At the ML-r²SCAN+rVV10 with HSE06 band edges level, SnS monolayer on a Ga(010) electrode (remark: this method failed a lab check) shows an electron barrier of 0.89 eV.
At the ML-r²SCAN+rVV10 with HSE06 band edges level, PdS2 monolayer on a Zn(10-10) electrode (remark: this method failed a lab check) shows an electron barrier of 0.53 eV.
At the ML-r²SCAN+rVV10 with HSE06 band edges level, ZrSe3 monolayer on a TiTe2 electrode (remark: this method failed a lab check) shows an electron barrier of 0.46 eV.
According to ML-r²SCAN+rVV10 with HSE06 band edges, ZrS3 monolayer on a PtTe2 electrode (remark: this method failed a lab check) has an electron barrier of 0.13 eV.